Estimates for ideal, clean interfaces

crystal	theory	remark	result
P6/mmm NbB2(11-20) on P42/n Nb3Si(100)	estimated r2SCAN+rVV10	-	ideal work of separation (W$_{sep}$) 4.55 J m-2
NdZn(100) (Pm-3m) on a CaMg$_{2}$As$_{2}$(0001) (P-3m1) substrate	estimated r2SCAN+rVV10	this method failed a lab check: work of separation	ideal work of separation (W$_{sep}$) 1.44 J m-2
P4/mmm MnPd(110) on P63mc CdS(10-10)	estimated r2SCAN+rVV10	this method failed a lab check: work of separation	ideal work of separation (W$_{sep}$) 1.28 J m-2
Fm-3m Co(111) on Fd-3m PrMg2(111)	estimated r2SCAN+rVV10	-	ideal work of separation (W$_{sep}$) 3.11 J m-2
SrRuO$_{3}$(100) (Pnma) on a FeSi(110) (P2$_{1}$3) substrate	estimated r2SCAN+rVV10	this method failed a lab check: work of separation	ideal work of separation (W$_{sep}$) 2.27 J m-2
Ta$_{2}$Ni(110) (I4/mcm) on a PdSe$_{2}$(001) (Pbca) substrate	estimated r2SCAN+rVV10	this method failed a lab check: work of separation	ideal work of separation (W$_{sep}$) 3.27 J m-2
BaMoO$_{3}$(100) (Pm-3m) on a MnAl(001) (P4/mmm) substrate	estimated r2SCAN+rVV10	-	ideal work of separation (W$_{sep}$) 3.68 J m-2
BaNb$_{7}$O$_{9}$(001) (P4/mmm) on an YSi$_{2}$(001) (I4$_{1}$/amd) substrate	estimated r2SCAN+rVV10	-	ideal work of separation (W$_{sep}$) 0.97 J m-2
PtS$_{2}$(0001) (P-3m1) on a CdTe(111)B (F-43m) substrate	estimated r2SCAN+rVV10	-	ideal work of separation (W$_{sep}$) 0.3 J m-2
Fm-3m Cu(100) on P2/c ScNbO4(110)	estimated r2SCAN+rVV10	this method failed a lab check: work of separation	ideal work of separation (W$_{sep}$) 0.89 J m-2
Cmcm ScGe(010) on I41md TaAs(001)	estimated r2SCAN+rVV10	-	ideal work of separation (W$_{sep}$) 3.26 J m-2
Pnma PtSi(011) on I4/mcm BaTe2(101)	estimated r2SCAN+rVV10	this method failed a lab check: work of separation	ideal work of separation (W$_{sep}$) 1.31 J m-2
Ti$_{2}$GaC(0001) (P6$_{3}$/mmc) on a Ra(110) (Im-3m) substrate	estimated r2SCAN+rVV10	-	ideal work of separation (W$_{sep}$) 1.66 J m-2
F-43m TiCoSb(110) on P4/nmm LaCuOSe(100)	estimated r2SCAN+rVV10	-	ideal work of separation (W$_{sep}$) 1.54 J m-2
Cd(0001) bonded to β-NaFeO2-structured MgSiN$_{2}$(100)	estimated r2SCAN+rVV10	this method failed its lab check	separation work 1.03 J m-2
RbAu(110) (Pm-3m) on a K$_{3}$AuO(110) (Pm-3m) substrate	estimated r2SCAN+rVV10	-	ideal work of separation (W$_{sep}$) 0.42 J m-2
Zn(0001) bonded to C40-structured VSi$_{2}$(0001)	estimated r2SCAN+rVV10	this method has passed no lab check, and failed one on pairs that react	separation work 1.92 J m-2
MgMoN$_{2}$(0001) (P6$_{3}$/mmc) on a Ge$_{2}$ON$_{2}$(100) (Cmc2$_{1}$) substrate	estimated r2SCAN+rVV10	-	ideal work of separation (W$_{sep}$) 3.23 J m-2
Pt$_{5}$Se$_{4}$(001) (P2$_{1}$/c) on a CaF$_{2}$(110) (Fm-3m) substrate	estimated r2SCAN+rVV10	this method failed a lab check: work of separation	ideal work of separation (W$_{sep}$) 0.41 J m-2
FePt(100) (P4/mmm) on a TiSe$_{2}$(0001) (P-3m1) substrate	estimated r2SCAN+rVV10	-	ideal work of separation (W$_{sep}$) 1.54 J m-2
Ga(010) on BaO(110) (rock salt structure)	estimated r2SCAN+rVV10	this method failed a lab check: a work of adhesion's change between two substrates	separation work 1.29 J m-2
TiN(100) (Fm-3m) on a Hf$_{5}$Te$_{4}$(110) (I4/m) substrate	estimated r2SCAN+rVV10	-	ideal work of separation (W$_{sep}$) 1.08 J m-2
La$_{2}$TiO$_{5}$(001) (Pnma) on a ScPtSb(110) (F-43m) substrate	estimated r2SCAN+rVV10	-	ideal work of separation (W$_{sep}$) 1.52 J m-2
P4/mmm TiAl(110) on Fm-3m MgO(100)	estimated r2SCAN+rVV10	this method failed a lab check: work of separation	ideal work of separation (W$_{sep}$) 0.66 J m-2